{"compound": "In₂MnBiSe₆", "space_group": "C2/c, monoclinic", "system": "In interstitial migration, path: the easiest", "method": "ML-r2SCAN+rVV10 on a learned potential's paths", "migration barrier Em [eV]": 0.6}
{"compound": "C₈H₁₂CuN₆O₄", "space_group": "P1̄, triclinic", "method": "ML-r2SCAN+rVV10", "mh* [m0]": 17}
{"compound": "VTlO₃", "space_group": "Pbcm, orthorhombic", "method": "ML-DFT (r2SCAN)", "predicted energy gap [eV]": 3.1}
{"compound": "LaTa on an a-HfO₂ substrate, with 4.5 interfacial O atoms per nm²", "method": "ML-DFT (r2SCAN)", "remark": "a learned potential made the glass", "unrelaxed interfacial separation energy per unit area [J/m2]": 3.2}
{"compound": "C6H10GdN3O11P2", "space_group": "C2/c", "method": "ML-r2SCAN+rVV10", "CBM effective mass [m0]": 18}
{"compound": "C11Li10N2O6", "space_group": "P-1", "method": "ML-hybrid DFT (HSE06)", "predicted energy gap [eV]": 3.4}
{"compound": "PtMg₂", "space_group": "I4/mcm, tetragonal", "method": "ML-DFT (r2SCAN)", "electron-phonon resistivity at 300 K [μΩ·cm]": 9}
{"compound": "SnV₂Sc₂Sr₃O₁₃", "space_group": "C2/c, monoclinic", "method": "ML-DFT (r2SCAN)", "remark": "without LO-TO splitting", "ω_max(Γ) [cm-1]": 893}
{"compound": "CuAsS", "space_group": "P21/m", "method": "ML-r2SCAN+rVV10", "predicted energy gap [eV]": 0.0}
{"compound": "glassy 71SiO₂·23.9Ta₂O₅·5.2La₂O₃", "method": "an ML model of a learned potential", "ρ [g/cm³]": 4.4}
{"compound": "Im-3m Li(111) on R-3m Sb2Te3(0001)", "method": "ML-r2SCAN+rVV10", "remark": "this method failed a lab check", "W_sep [J/m2]": 1.4}
{"compound": "(112)-oriented AlTcTa₂ surface", "space_group": "P4/mmm, tetragonal", "method": "ML-DFT (r2SCAN)", "E_ads(Cl) from r2SCAN [eV]": -2.4}